ML estimates for known or invented materials (not simulated directly):

MgTeO₃ (Pbca, No. 61) (temperature: 300) was studied in ML-r2SCAN+rVV10, where its average lattice thermal conductivity κL at 300 K without isotope scattering (Boltzmann transport equation, r2SCAN) equals 3.7 W/(m K). Cr₈ZnCd₃S₁₆ (P6₃mc, No. 186) (temperature: 300) was studied in ML-r2SCAN+rVV10, where its average lattice thermal conductivity κL at 300 K without isotope scattering (Boltzmann transport equation, r2SCAN) equals 10.1 W/(m K). K6SiHgTe5Se8S (R3m) was studied in ML-DFT (r2SCAN), where its average lattice thermal conductivity κL at 300 K without isotope scattering (Boltzmann transport equation, r2SCAN) equals 0.266 W/(m K). Within ML-DFT (r2SCAN), Mg4InAuF14 (P21/c) (at 300 K) is found to have a κL (isotopically pure) of 3.7 W/(m K). La₂NaSbO₆ (P1̄, No. 2) (temp. 300 K) was studied in ML-DFT (r2SCAN), where its κL (isotopically pure) equals 3.5 W/(m K). Within ML-DFT (r2SCAN), Ga₂BaTe₄ (Pm, No. 6) is found to have an average lattice thermal conductivity κL at 300 K without isotope scattering (Boltzmann transport equation, r2SCAN) of 0.79 W/(m K). HfMg₃BaN₄ (Cm, No. 8) (temp. 300 K) was studied in ML-DFT (r2SCAN), where its κL (isotopically pure) equals 7.3 W/(m K). Be₄Zn₃CdSe₈ (Pm, No. 6) (temp. 300 K) was studied in ML-DFT (r2SCAN), where its κL (isotopically pure) equals 9.2 W/(m K).